Output of a DFT surrogate for known or invented materials (not calculations).

[ML-r2SCAN+rVV10] melt-quenched amorphous Si–Ca–O (24.2 at.% Si, 13.6 at.% Ca and 62.1 at.% O) (remark: a learned potential made the glass): formation energy = -3.1 eV atom⁻¹
[ML-r2SCAN+rVV10] melt-quenched amorphous Zn–N (60 at.% Zn and 40 at.% N) (remark: a learned potential made the glass): formation energy = -0.1 eV atom⁻¹
[ML-r2SCAN+rVV10] amorphous Ge16Se24Te60 (remark: a learned potential made the glass): formation energy = 0.0 eV atom⁻¹
[ML-r2SCAN+rVV10] melt-quenched amorphous Ga–La–Hf–Ta–O (13.5 at.% Ga, 10.2 at.% La, 8.4 at.% Hf, 4.4 at.% Ta and 63.4 at.% O) (remark: a learned potential made the glass): formation energy = -3.1 eV atom⁻¹